Estimates, from a fitted model

# ML-estimated formation enthalpy [eV/at.]; ML-estimated volume per atom [Å³ per atom]; ML-estimated θ_D [kelvins]
C1 Cd1 Na2 O9 Ta2 = -2.4, 12.3, 363
Cl6Cs2KNi = -1.7, 29, 159
Cd1 Cu1 Ge2 = 0.03, 18.1, 264
Nd2LuAu5Cl24 = -1.2, 29, 127
Zr4Ge = -0.54, 21, 321
Mg1 Na4 O3 = -1.9, 13.9, 489
Eu1 Ni2 = -0.29, 16.0, 239
Dy4 Ge1 O10 Sr2 = -3.5, 14.1, 413
Cd1 F6 Rb4 = -2.8, 20, 227
KCdI3 = -1.1, 38, 122
Li3SbSe3 = -1.0, 22, 217
NCl = 0.16, 24, 143
CuSnI6 = -0.39, 39, 119
Fe1 Ni1 Zr2 = -0.33, 16.7, 316
cobalt(II) phosphide = -0.54, 11.4, 475
Pt3 Sn4 = -0.54, 21, 215
Ge1 Pt2 = -0.39, 16.1, 236
Gd2 I3 (space group C2/m) = -1.4, 37, 141
K2 O2 Zn1 = -1.6, 17.8, 309
Ce1 N2 = -1.3, 13.0, 445
Cs0.1Na0.9C = 0.04, 19.9, 281
CsYbF4 = -3.9, 18.2, 241
zirconium tetraiodide = -1.0, 41, 113
P1 Sb1 Se1 = -0.14, 25, 211
Al1 H4 O8 P1 S2 = -1.7, 10.3, 469
TbTa4ClO11 = -3.2, 13.1, 389
Na3Li2Cr3Ni2O7 = -1.9, 10.9, 474
Ag2 S2 Se1 Zn2 = -0.55, 21, 219
Bi2 F4 O1 = -2.2, 14.4, 240
SnCl3 = -1.1, 29, 153
O6 Sn1 Ti2 = -2.8, 10.9, 681
EuB2Au6Se6O25 = -1.0, 14.8, 211